A fitted model's guesses for real and hypothetical materials (not first-principles results):

When CuSnCrF6 (C2) is calculated with ML-r²SCAN+U and HSE06, the highest polar longitudinal optical phonon frequency is 576 cm⁻¹.

When PtP2(100) (Pa-3) deposited on AlGaAs2(001) (P-4m2) [zincblende (100)] is calculated with ML-r²SCAN+rVV10 with HSE06 band edges, the barrier height for electrons going from AlGaAs2 to PtP2 is 0.1 eV.